ML-r2SCAN with HSE06's shift predicts that a-Al39Si18Te31Se12 (remark: a learned potential made the glass; this method failed a lab check) has a predicted Tauc gap of 1.55 eV.
ML-r2SCAN with HSE06's shift predicts that a-(SnO2)0.827(ZnO)0.126(In2O3)0.047 (remark: a learned potential made the glass; this method failed a lab check) has a predicted Tauc gap of 2.14 eV.
ML-r2SCAN with HSE06's shift predicts that amorphous ZrLaOxNy (Zr:La = 85:15, O:N = 6:94) (remark: a learned potential made the glass; this method failed a lab check) has a predicted Tauc gap of 2.63 eV.
ML-r2SCAN with HSE06's shift gives amorphous Ge47Sn16Sb5Te32 (remark: a learned potential made the glass; this method failed a lab check) a predicted Tauc gap of 0.27 eV.
ML-r2SCAN with HSE06's shift gives amorphous 73.5SiO2·20.5Ta2O5·6TiO2 (remark: a learned potential made the glass; this method failed a lab check) a predicted Tauc gap of 5.03 eV.
ML-r2SCAN with HSE06's shift predicts that a-Ge21Sb19Te14Se46 (remark: a learned potential made the glass; this method failed a lab check) has a predicted Tauc gap of 1.14 eV.
ML-r2SCAN with HSE06's shift predicts that amorphous Ta59Ti28Bi13 oxide (remark: a learned potential made the glass; this method failed a lab check) has a predicted Tauc gap of 4.21 eV.
ML-r2SCAN with HSE06's shift gives amorphous Al58Ta30Zn12 oxide (remark: a learned potential made the glass; this method failed a lab check) a predicted Tauc gap of 5.00 eV.
ML-r2SCAN with HSE06's shift predicts that a-Sb40Te11Se49 (remark: a learned potential made the glass; this method failed a lab check) has a predicted Tauc gap of 1.18 eV.
ML-r2SCAN with HSE06's shift predicts that a-Ge22Te43Se35 (remark: a learned potential made the glass; this method failed a lab check) has a predicted Tauc gap of 0.91 eV.
ML-r2SCAN with HSE06's shift gives amorphous 61La2O3·39Li2O (remark: a learned potential made the glass; this method failed a lab check) a predicted Tauc gap of 4.74 eV.
ML-r2SCAN with HSE06's shift gives amorphous Ca85B15 oxide (remark: a learned potential made the glass; this method failed a lab check) a predicted Tauc gap of 4.72 eV.
ML-r2SCAN with HSE06's shift predicts that a-Al0.93Ga0.07O1.167N0.222 (remark: a learned potential made the glass; this method failed a lab check) has a predicted Tauc gap of 4.63 eV.
ML-r2SCAN with HSE06's shift predicts that amorphous As30Ge10S60 (remark: a learned potential made the glass; this method failed a lab check) has a predicted Tauc gap of 2.20 eV.
ML-r2SCAN with HSE06's shift predicts that amorphous 54.7TiO2·16.3Al2O3·18.6TeO2·10.5MgO (remark: a learned potential made the glass; this method failed a lab check) has a predicted Tauc gap of 3.97 eV.
ML-r2SCAN with HSE06's shift predicts that amorphous W69B18Fe13 oxide (remark: a learned potential made the glass; this method failed a lab check) has a predicted Tauc gap of 4.05 eV.